| Crystal | Space group | System | Theory | Remark | Formation energy with Fermi level in mid gap [eV] |
|---|---|---|---|---|---|
| YCuTe$_2$ | P3m1 | Fe substituting for Cu, growth conditions giving the lowest defect formation energy | ML-r2SCAN+rVV10 with HSE06 band edges | further charges may be stable | 0.8 |